Estimated by a model fitted to DFT

Task: estimate the surrogate r2SCAN+rVV10 result for a film of LuMg(110) (Pm$\bar{3}$m) on In(001) (I4/mmm).
Answer: work per unit area to separate the interface into two free surfaces 1.96 J m-2

Q: What does surrogate r2SCAN+rVV10 give for a film of PtSi(011) (Pnma) on Cu$_2$WS$_4$(001) (I$\bar{4}$2m) (remark: this method failed a lab check: work of separation)?
A: The work per unit area to separate the interface into two free surfaces is 0.56 J m-2.

Task: estimate the surrogate r2SCAN+rVV10 result for a film of Hf(0001) (P6$_3$/mmc) on AlP(110) (F$\bar{4}$3m) (remark: this method failed a lab check: work of separation).
Answer: work per unit area to separate the interface into two free surfaces 2.59 J m-2

Q: What does surrogate r2SCAN+rVV10 give for a film of Mo$_2$N(001) (I4$_1$/amd) on TaN(100) (Fm$\bar{3}$m)?
A: The work per unit area to separate the interface into two free surfaces is 4.37 J m-2.